## Ba0.5Pb0.5SnO3/PbHf0.25Sn0.75O3, pseudomorphic on Ba0.5Sr0.5Hf0.75Ti0.25O3(001)
an ML model of a dielectric-dependent hybrid with spin–orbit coupling results
remark: this method failed a lab check
electron barrier from the first layer into the second: 1.01 eV

## Hf8Zn21In3Au32 in I4/mmm
ML-r2SCAN meta-GGA results
plasma frequency: 4.16 eV

## KF(100)/SnSe2(0001)
ML-r²SCAN+rVV10 results
remark: this method failed a lab check
work of separation: 0.21 J/m²

## NaSnO(AsO4) in C2/c
ML-r2SCAN meta-GGA results
electron effective mass: 0.37 m_e

## Ag(111) bonded to MgF2(101) (rutile structure)
ML-r²SCAN+rVV10 results
remark: this method failed a lab check
work of separation: 0.44 J/m²

## Cu(111) bonded to Pd-terminated PdCoO2(0001) (delafossite structure)
ML-r²SCAN+rVV10 results
remark: this method failed a lab check
work of separation: 4.15 J/m²

## CaTiO3 in R3m
ML-r²SCAN+rVV10 results
electron effective mass: 1.34 m_e

## Li3Yb2VO8 in Pmmn
ML-r²SCAN+U results
remark: without LO-TO splitting
highest zone-center phonon: 940 cm-1

## Os3Ti on amorphous HfSiO4
ML-r2SCAN meta-GGA results
remark: a learned potential made the glass
unrelaxed work of separation: 1.89 J/m²

## A15 W(110)/InBr(010) interface
ML-r²SCAN+rVV10 with HSE06 band edges results
remark: this method failed a lab check
electron barrier: 0.52 eV

## ZrW2(110)/Mg(10-11)
ML-r²SCAN+rVV10 results
remark: this method failed a lab check
work of separation: 3.04 J/m²

## Mg8Be8SeS15(021) slab in Pmm2, from the bulk band edges
ML-HSE06 hybrid DFT results
ionization potential: 6.72 eV